Surrogate-model predictions for known or invented materials

Formula  Method  Result
CaZrO<sub>3</sub>(100) on Ba<sub>3</sub>W<sub>2</sub>O<sub>9</sub>(11-23)  ML-r²SCAN+rVV10 with HSE06 band edges  VBO (CaZrO<sub>3</sub> − Ba<sub>3</sub>W<sub>2</sub>O<sub>9</sub>) 0.25 eV
SrS<sub>2</sub>(112) on CaSO<sub>4</sub>(010)  ML-r²SCAN+rVV10 with HSE06 band edges  VBO (SrS<sub>2</sub> − CaSO<sub>4</sub>) 4.29 eV
Cs<sub>2</sub>PbCl<sub>6</sub>(110) on NaCl(100)  ML-r²SCAN+rVV10 with HSE06 band edges  VBO (Cs<sub>2</sub>PbCl<sub>6</sub> − NaCl) -0.63 eV
La<sub>2</sub>Hf<sub>2</sub>O<sub>7</sub>(110) on SiS<sub>2</sub>(100)  ML-r²SCAN+rVV10 with HSE06 band edges  VBO (La<sub>2</sub>Hf<sub>2</sub>O<sub>7</sub> − SiS<sub>2</sub>) 0.41 eV